Estimates from a network trained on simulations

ML-r2SCAN meta-GGA run on V2AgNaO4F4 in P2/c finished: me* = 11.4 m_e
ML-HSE06 + spin-orbit coupling run on InP1−xSbx (x = 0.3125)/GaSb heterojunction on Zn0.125Cd0.875Se(001) (remark: this method failed a lab check) finished: CBM of GaSb relative to InP0.6875Sb0.3125 = 0.58 eV
ML-r2SCAN meta-GGA run on SiO2 with an IrTi metal gate (remark: a learned potential made the glass) finished: work of separation W_sep without relaxation = 2.03 J m⁻²
ML-r2SCAN meta-GGA run on CoMnZrSO3 in P21, 300 K finished: kL (no isotope scattering) = 3.8 W m-1 K-1
an ML model of the study of a defect (r2SCAN, against HSE06's band edges) run on enargite-type copper thiophosphate, H_i (remark: further charges may be stable) finished: ΔHf of the defect at EF = E_VBM + Eg/2 in its most favorable growth limit = 1.90 eV
ML-RPBE run on WNb9O25(30-2) surface in C2 finished: Ead of H using RPBE = -0.08 eV
ML-HSE06 hybrid DFT run on Cu2ZnSiSe3Ge in P1 finished: estimated bandgap energy = 1.42 eV
ML-r2SCAN meta-GGA run on glassy aluminum titanium hafnium oxide (Al0.75Ti0.18Hf0.07O1.625) (remark: a learned potential made the glass) finished: ε(0) = 12.1
ML-r2SCAN with HSE06 band edges run on barium stannate in Pm-3m, Cu_Ba, at the allowed chemical potentials that minimize its formation energy (remark: further charges may be stable) finished: defect formation energy at mid-gap = 2.46 eV
ML-r2SCAN with hybrid band edges run on Ta0.8Sn0.2O2.4/4H-SiC insulator-semiconductor interface (remark: a learned potential made the glass; this method failed a lab check) finished: CBM of Ta0.8Sn0.2O2.4 relative to 4H-SiC = 0.23 eV
an ML model of a dielectric-dependent hybrid + spin-orbit coupling run on β-(InxGa1−x)2O3 (x = 0.125)/β-(AlxGa1−x)2O3 (x = 0.75) heterojunction on β-Ga2O3(−201) (remark: this method failed a lab check) finished: CBM of β-Al1.5Ga0.5O3 relative to β-In0.25Ga1.75O3 = 1.24 eV
ML-r2SCAN+rVV10 run on Li5SbTe in P4/mmm finished: estimated bandgap energy = 1.22 eV
ML-r2SCAN+rVV10 run on palmierite-type Ba3V2O8(0001)/hexagonal Sc2O2S(0001) stack (remark: this method failed a lab check) finished: work of separation = 0.46 J m⁻²
ML-r2SCAN+rVV10 run on Nb3PaSr6Ba2P12 in C2/m (remark: without LO-TO splitting) finished: highest Γ-point phonon frequency = 421 cm-1
ML-r2SCAN meta-GGA run on ZnBaSbTe4 in P21/c finished: electronic dielectric permittivity εel (r2SCAN meta-GGA) = 11.2
ML-r2SCAN+rVV10 with HSE06 band edges run on C49 ZrSi2(010)/zircon-type ZrSiO4(110) interface (remark: this method failed a lab check) finished: Schottky barrier Φn = 1.44 eV
ML-r2SCAN meta-GGA run on SnTaP3O12 in R3c finished: formation energy = -2.50 eV per atom
ML-r2SCAN+U run on V4Co2ClO9F2 in P4/mmm finished: me* = 4.9 m_e
an ML model of a dielectric-dependent hybrid + spin-orbit coupling run on PbHfxTi1−xO3 (x = 0.5)/Ca0.5Pb0.5Hf0.25Ge0.75O3 heterojunction on Sr0.5Ca0.5HfO3(001) (remark: this method failed a lab check) finished: CBM of Ca0.5Pb0.5Hf0.25Ge0.75O3 relative to PbHf0.5Ti0.5O3 = 0.24 eV
ML-r2SCAN meta-GGA run on AlZr3C in Pm-3m, interchange of one Al atom and one C atom, charge: 0 finished: formation energy of a close antisite pair = 4.48 eV
ML-r2SCAN with HSE06's shift run on glassy hafnium zirconium yttrium oxide (Hf0.67Zr0.24Y0.09O1.955) (remark: a learned potential made the glass; this method failed a lab check) finished: estimated Tauc gap energy ET = 5.31 eV
ML-r2SCAN+D4, without spin-orbit coupling run on SbBr3F2 in I-4 finished: me* = 0.62 m_e
ML-r2SCAN+rVV10 with HSE06 band edges run on hexagonal LaBr3(10-10)/rhombohedral KLaTe2(0001) heterojunction, lattice match 2 finished: VBM of LaBr3 relative to KLaTe2 = -3.57 eV
ML-RPBE run on Ga2Be6Sm3(110) surface in Im-3m finished: OOH adsorption energy using the revised PBE functional of Hammer, Hansen and Nørskov = 1.49 eV
ML-r2SCAN meta-GGA run on DyZn3TeP13 in Pccn finished: effective mass of a hole (m*h) = 0.66 m_e
ML-r2SCAN+rVV10 run on GaP6H35C24S4N2 in R3 finished: me* = 4.7 m_e
ML-r2SCAN+rVV10 with HSE06 band edges run on rhombohedral perovskite LaCuO3(10-14)/monoclinic Ta2O5(110) interface, lattice match 3 (remark: this method failed a lab check) finished: Schottky barrier Φn = 3.12 eV
ML-r2SCAN meta-GGA run on Al2O3 with a crystalline Ca metal gate, with 4.5 interfacial O atoms per nm² (remark: a learned potential made the glass; this method failed a lab check) finished: metal gate effective work function = 3.13 eV
ML-r2SCAN+rVV10 run on Tl3AlCl6(100) surface in C2/c finished: surface energy = 0.19 J m⁻²
ML-r2SCAN meta-GGA run on CoZr4Mg in P4/mmm finished: estimated bandgap energy = 0.00 eV
ML-r2SCAN with hybrid band edges run on amorphous Y0.8Al0.2O1.5 on Ge (remark: a learned potential made the glass; this method failed a lab check) finished: CBM of Y0.8Al0.2O1.5 relative to Ge = 2.67 eV
ML-r2SCAN meta-GGA run on FeFr3H6(311) surface in Fm-3m finished: surface energy = 0.22 J m⁻²